Lu10Al6Ga9Si15N5 (space group P63/mmc)
functional: ML-DFT-HSE06
estimated E_gap: 0.1 eV

Ag4ZnFe2TiO8 (space group C2/m)
functional: ML-DFT-HSE06
estimated E_gap: 2.4 eV

La3Bi6PdCl3O14 (space group P-1)
functional: ML-DFT-HSE06
estimated E_gap: 2.3 eV

ordered GaSi0.5Ge0.5AsO6 (space group P-1)
functional: ML-DFT-HSE06
estimated E_gap: 4.0 eV

AlZr2SiSe2 (space group P-4m2)
functional: ML-DFT-HSE06
estimated E_gap: 0.0 eV

ordered Ca0.5Ba1.5MnRuO6 (space group C2/m)
functional: ML-DFT-HSE06
estimated E_gap: 0.9 eV

RbAg3HfTe4 (space group P-43m)
functional: ML-DFT-HSE06
estimated E_gap: 2.4 eV

C17H14F2O4 (space group P-1)
functional: ML-DFT-HSE06
estimated E_gap: 3.8 eV

Na2LiGdI6 (space group C2)
functional: ML-DFT-HSE06
estimated E_gap: 3.9 eV

Sr6Mn6Si6Ge2C (space group R3m)
functional: ML-DFT-HSE06
estimated E_gap: 0.0 eV

TiSn3O8 (space group Immm)
functional: ML-DD-r2SCANH with spin-orbit coupling
estimated E_gap: 4.6 eV

SrCa2FeH8 (space group P-3m1)
functional: ML-DFT-HSE06
estimated E_gap: 3.3 eV

SrGaPO (space group P63mc)
functional: ML-DFT-HSE06
estimated E_gap: 2.7 eV

LaYCrO6 (space group P4/nmm)
functional: ML-DFT-HSE06
estimated E_gap: 2.4 eV

Li2NdYTe4 (space group P2/c)
functional: ML-DFT-HSE06
remark: 4f levels left out
estimated E_gap: 1.5 eV

K3ScIn2O6 (space group Fmm2)
functional: ML-DFT-HSE06
estimated E_gap: 3.8 eV